Within ML-r²SCAN with hybrid band edges, the amorphous Si0.4Zr0.6O2/InGaAs2 interface (remark: a learned potential made the glass; this method failed a lab check) is found to have an electron barrier of 3.0 eV.